Surrogate-model predictions for possibly hypothetical materials (not first-principles results):

ML-DFT (r2SCAN) predicts that Y5Ge4 (Pnma) has a CIELAB lightness L* of 73.
ML-DFT (r2SCAN) predicts that DyIrGa2 (Immm) has a CIELAB lightness L* of 75.
ML-DFT (r2SCAN) gives ScHf2Si (I4/mmm) a CIELAB lightness L* of 78.
ML-DFT (r2SCAN) predicts that La2Hf3Co (R-3m) has a CIELAB lightness L* of 82.
ML-DFT (r2SCAN) predicts that Rh8Au (I4/mmm) has a CIELAB lightness L* of 91.
ML-DFT (r2SCAN) predicts that Rh3CuIn4 (I4/mmm) has a CIELAB lightness L* of 73.
ML-DFT (r2SCAN) predicts that IrNi4Ru (F-43m) has a CIELAB lightness L* of 88.
ML-DFT (r2SCAN) predicts that SnIr3 (I4/mmm) has a CIELAB lightness L* of 83.
ML-DFT (r2SCAN) gives PaSe (Pmmm) a CIELAB lightness L* of 74.
ML-DFT (r2SCAN) gives Ca2GaSi (P63/mmc) a CIELAB lightness L* of 73.
ML-DFT (r2SCAN) predicts that BaPd4Hf (Cmmm) has a CIELAB lightness L* of 75.
ML-DFT (r2SCAN) predicts that Ni3Mg (P63/m) has a CIELAB lightness L* of 84.